At the ML-DFT (r2SCAN) level, tetragonal Ir3Ga4Al (P-4n2) shows a highest plasma frequency of 3.2 eV. According to ML-r²SCAN+rVV10, tetragonal La6SnSe5 (I4mm) has a highest plasma frequency of 3.8 eV. According to ML-DFT (r2SCAN), trigonal ordered Sr1.5Ca1.5Ge2 (P-3) has a highest plasma frequency of 1.8 eV. At the ML-DFT (r2SCAN) level, orthorhombic Mg2Pd5Sn (Pbam) shows a highest plasma frequency of 3.8 eV. At the ML-DFT (r2SCAN) level, rhombohedral Sr3NdIn4 (R-3m) shows a highest plasma frequency of 4.2 eV. At the ML-r²SCAN+rVV10 level, rhombohedral La20As9PSe8S2 (R-3m) shows a highest plasma frequency of 3.6 eV. According to ML-DFT (r2SCAN), rhombohedral YZr3Rh4 (R-3m) has a highest plasma frequency of 3.8 eV. According to ML-DFT (r2SCAN), tetragonal Ti4TaC4 (I4/m) has a highest plasma frequency of 4.1 eV.